A fitted model's guesses (not first-principles results)

When the YRh2 (100)/AlAsO4 (10-12) interface, fit 2 is calculated with ML-r²SCAN+rVV10 (remark: this method failed a lab check), the work of separation per unit area is 3.43 J m-2.
When a (10-10) slab of Hg2Be9Te9 (No. 156) is calculated with an ML model of the study of adsorption in HSE06+D4 (starting from r²SCAN's structures), the HSE06-D4 Ead of H is 0.19 eV.
We ran ML-r²SCAN on a learned potential's paths on Ni migration by the vacancy mechanism in Ni(AsF6)F (Imma) (charge: 2, path: the easiest) and found that its migration barrier is 1.54 eV.
When the (100) surface of W5ReGe12 (Cmmm) is calculated with an ML model of the study of adsorption in HSE06 (starting from r²SCAN's structures), the hybrid-DFT (HSE06) adsorption energy for *H is -0.55 eV.
When VTe2/MoSi2N4 monolayer is calculated with ML-r²SCAN+rVV10 with HSE06 band edges (remark: this method failed a lab check), the n-type Schottky barrier height is 1.12 eV.
When Se and Rb on each other's sites in Rb2Se2O5 (P1) (charge: 0) is calculated with ML-DFT-r2SCAN, the energy cost of swapping two nearby atoms is 2.62 eV.
We ran ML-DFT-HSE06 on amorphous As31S69 (remark: a learned potential made the glass) and found that its predicted band gap excluding tail states is 2.78 eV.
When Zr2Ti4AlSn4 (No. 44) is calculated with ML-DFT-r2SCAN, the ωp is 1.86 eV.
When Al3As2W9S6 (No. 176) is calculated with ML-DFT-r2SCAN, the ωp is 1.53 eV.
When Pd6BiSe2 (I4mm) is calculated with ML-DFT-r2SCAN, the ωp is 3.40 eV.
We ran ML-DFT-r2SCAN on N and Na on each other's sites in C3H4N4Na2O7 (C2/c) (charge: 0) and found that its energy cost of swapping two nearby atoms is 3.81 eV.
When Re (0001)/C (111) (diamond type) is calculated with ML-r²SCAN+rVV10 with HSE06 band edges, the n-type Schottky barrier height is 4.06 eV.
When the Co2AlSi2 (11-20)/Y2S3 (10-1) interface is calculated with ML-r²SCAN+rVV10 (remark: this method failed a lab check), the work of separation per unit area is 0.91 J m-2.
We ran ML-DFT-r2SCAN on Ta2Cr3Mn (R-3m) and found that its ωp is 3.50 eV.
We ran ML-DFT-HSE06 on Cd3In2Br8 (No. 173) and found that its predicted Eg is 3.38 eV.
When a (001) slab of monoclinic barium disilicate (from the bulk band edges) is calculated with ML-DFT-r2SCAN, the ionisation energy is 5.18 eV.
When the neutral Ti vacancy (V_Ti) in Ti3Se (No. 82) (Ti-rich conditions) is calculated with ML-DFT-r2SCAN, the formation enthalpy is 1.54 eV.
When a (011) slab of Ti6CP2 (No. 14) is calculated with ML-DFT-PBEsol, the specific surface energy is 2.29 J m-2.
When Ba8P5H (I-4) is calculated with ML-r²SCAN+rVV10, the predicted Eg is 1.44 eV.
We ran ML-DFT-r2SCAN on a (010) slab of Ba3Fe8Ni5Ge7 (No. 63) and found that its vacuum work function is 1.98 eV.
We ran ML-DFT-r2SCAN on Zr2Ti4Co3N3 (No. 15) and found that its predicted Eg is 0.00 eV.
When K8Co8Rh8Se21S3 (No. 11) is calculated with ML-r²SCAN, quasi-harmonic to first order, the αV/3 at 300 K (r2SCAN) is 13.4 10⁻⁶/K.
When the GaSb0.625As0.375–AlP0.5625As0.4375 heterointerface, strained to ZnSe0.4375Te0.5625 (001) is calculated with ML-HSE06 + SOC (remark: this method failed a lab check), the conduction band offset (second layer relative to the first layer) is -0.19 eV.
We ran ML-r²SCAN+rVV10 on a (001) slab of Ge3TeO2 (No. 12) and found that its ionisation energy is 4.72 eV.
We ran ML-DFT-r2SCAN on amorphous SiO2/HfO2 with a mixed-oxide dipole layer (75% Th, 25% Sc) (remark: a learned potential made the glass; this method failed a lab check; the HfO2 is largely crystalline) and found that its ΔVt is -0.336 V.
When TaNi2 on a GaN (0001) substrate is calculated with ML-DFT-r2SCAN, the interfacial energy σ is 1.63 J m-2.
When the amorphous SiO2/HfO2 interface modified by a layer of actinium oxide is calculated with ML-DFT-r2SCAN (remark: a learned potential made the glass; this method failed a lab check; the HfO2 is largely crystalline), the ΔVt is -0.599 V.
When GdHBr2 (No. 194) is calculated with ML-DFT-HSE06, the predicted Eg is 4.70 eV.
We ran ML-DFT-r2SCAN on Fe4Zn5 (I4/mmm) and found that its ωp is 6.18 eV.
When Cd-site Mg (Mg_Cd) in CdZnO2 (No. 33) is calculated with ML-DD-RSH-CAM (remark: further charges may be stable), the (0/+) CTL above the VBM is 0.58 eV.
When Ge7Sr2O16 (I41/amd) is calculated with ML-r²SCAN+U, the shear modulus μ is 61 GPa.
We ran an ML model of a dielectric-dependent hybrid + SOC on the AgNbO3–PbSn0.25Hf0.75O3 heterointerface, strained to NaNbO3 (001) (remark: this method failed a lab check) and found that its conduction band offset (second layer relative to the first layer) is 0.79 eV.